Estimates, from a fitted model

For each compound: ML-estimated band gap [eV]; ML-estimated zero-frequency dielectric constant; ML-estimated formation enthalpy [eV/atom]; ML-estimated Debye temperature [K]; ML-estimated bulk modulus B [GPa]
Cd4Ge0.99Si0.01O6Co0.005 = 2.65 11.9 -1.52 330 127
LiBa2InTe4 = 1.64 13.8 -1.34 170 26.9
Na4Mg0.92Ca0.08C6S6N6 = 4.33 6.2 -0.34 240 14.7
CsTl2SbSe5O17 = 3.65 11.8 -1.04 220 28.1
CsGe2P3 = 1.34 11.6 -0.32 260 31.4
La0.25Gd0.75H3 = 2.34 18.8 -0.61 400 74
Fe0.04Ir1.96Sn3Se3 = 0.45 23.0 -0.53 260 107
Lu0.64Yb0.36VO4 = 3.62 11.2 -3.16 410 146
Mg3As0.02Sb1.98 = 0.81 26.4 -0.49 230 38.5
SmLuO3 = 5.45 23.1 -3.85 400 158
CsPt2Br5 = 1.94 6.1 -0.82 110 14.7
K2HgSe2 = 2.38 8.8 -0.97 150 19.9
BaSrMgSb0.06P1.94 (Cmc21) = 1.64 15.4 -1.19 290 43.2
BaO0.7S0.3 = 3.47 22.2 -2.71 240 60
Rb5Li6Bi11O22 = 2.79 15.7 -1.51 200 31.1
Ga1.99Cu0.01Te2.99 = 1.07 13.6 -0.56 190 31.8
Ag6PSe5Br = 1.51 12.5 -0.22 150 41.4
PrSe0.6S0.4O5H2 = 5.11 9.7 -2.00 340 60
Be0.2Zn0.8O (P63mc) = 3.90 8.1 -2.06 490 154
Na3YSi2O7 = 5.97 7.9 -3.01 510 78
Zn1.53Cd1.47P2 = 0.99 20.4 -0.28 260 68
SrF1.95Cl0.05 = 10.46 6.6 -4.20 380 70
K2Ge2Se5O16 = 4.98 8.7 -1.34 310 31.9
YTeSbSe2 = 0.61 52 -1.06 190 38.5